1. LaAgCu (Pnma), neutral Cu vacancy, Cu-rich: ML-DFT (r2SCAN) ΔEf 0.51 eV
2. BeGe4N6 (P63/mmc), neutral Ge vacancy, Ge-rich: ML-r2SCAN+rVV10 ΔEf 5.74 eV
3. In2Ba3As4 (Pnnm, orthorhombic), neutral vacancy on the Ba sublattice, under barium-rich conditions: ML-r2SCAN+rVV10 ΔEf 4.49 eV
4. Ta2Sc2O7 (Fd-3m, cubic), neutral vacancy on the O sublattice, under oxygen-rich conditions: ML-r2SCAN+U ΔEf 5.60 eV
5. SnPtPdBa (R3m, rhombohedral), neutral vacancy on the Pd sublattice, under palladium-rich conditions: ML-DFT (r2SCAN) ΔEf 1.05 eV
6. Tc2HfO8 (P-3m1, trigonal), neutral vacancy on the O sublattice, under oxygen-rich conditions: ML-DFT (r2SCAN) ΔEf 3.50 eV
7. VP4O12 (Pbcn, orthorhombic), neutral vacancy on the O sublattice, under oxygen-rich conditions: ML-r2SCAN+U ΔEf 2.48 eV
8. Ga5Y3Ac3P6N21 (P3m1, trigonal), neutral vacancy on the Ac sublattice, under actinium-rich conditions: ML-DFT (r2SCAN) ΔEf 9.23 eV
9. Ba3SnTe5 (Cm), neutral Te vacancy, Te-rich: ML-DFT (r2SCAN) ΔEf 0.78 eV
10. Fr2AgF8 (I4/mmm), neutral Fr vacancy, Fr-rich: ML-DFT (r2SCAN) ΔEf 7.14 eV
11. Sc3Te4 (R-3, rhombohedral), neutral vacancy on the Te sublattice, under tellurium-rich conditions: ML-DFT (r2SCAN) ΔEf 3.67 eV
12. FeAlO3 (P-31c), neutral O vacancy, O-rich: ML-DFT (r2SCAN) ΔEf 4.79 eV
13. Al2AuNi2 (P4/mbm, tetragonal), neutral vacancy on the Ni sublattice, under nickel-rich conditions: ML-DFT (r2SCAN) ΔEf 0.97 eV
14. CdHoLiP2 (P3m1, trigonal), neutral vacancy on the Li sublattice, under lithium-rich conditions: ML-r2SCAN+rVV10 ΔEf 1.93 eV
15. SnTi3O8 (Immm, orthorhombic), neutral vacancy on the Sn sublattice, under tin-rich conditions: ML-DFT (r2SCAN) ΔEf 9.68 eV
16. Cu9Pd5 (P63/m), neutral Pd vacancy, Pd-rich: ML-DFT (r2SCAN) ΔEf 1.39 eV
17. Sc3P2Se (P-3m1, trigonal), neutral vacancy on the P sublattice, under phosphorus-rich conditions: ML-DFT (r2SCAN) ΔEf 4.00 eV
18. SrCuScS3 (P21/m), neutral Sr vacancy, Sr-rich: ML-r2SCAN+rVV10 ΔEf 5.01 eV
19. Sb3GaGe2O11 (Pnnn, orthorhombic), neutral vacancy on the O sublattice, under oxygen-rich conditions: ML-DFT (r2SCAN) ΔEf 2.96 eV
20. Tm2O2Te (I4/mmm, tetragonal), neutral vacancy on the O sublattice, under oxygen-rich conditions: ML-DFT (r2SCAN) ΔEf 6.59 eV
21. Zn3La2Si4 (P2_1/c, monoclinic), neutral vacancy on the Zn sublattice, under zinc-rich conditions: ML-DFT (r2SCAN) ΔEf 0.85 eV
22. TiRh3Li2 (P-3m1, trigonal), neutral vacancy on the Ti sublattice, under titanium-rich conditions: ML-DFT (r2SCAN) ΔEf 4.88 eV
23. potassium neodymium tetraphosphate (C2/c, monoclinic), neutral vacancy on the Nd sublattice, under neodymium-rich conditions: ML-DFT (r2SCAN) ΔEf 16.46 eV
24. Ti2Bi2Eu2OF2 (I4/mmm, tetragonal), neutral vacancy on the Eu sublattice, under europium-rich conditions: ML-DFT (r2SCAN) ΔEf 3.22 eV